Learned estimates of DFT results for known or invented materials:

Tm₄Ag₃Ta (space group Im-3m) / ML-r2SCAN / formation enthalpy -0.13 eV atom⁻¹
niobium disilicide/gallium arsenide (110) interface / ML-r2SCAN / interfacial energy 1.46 J m⁻²